Estimated by a model fitted to DFT

crystal; case; theory; remark; transition level for +1/0 relative to the VBM [eV]
cubic In2O3; complex of Ni in place of one In atom and Ti on the In site; surrogate HSE06; shallow levels aren't counted; 0.9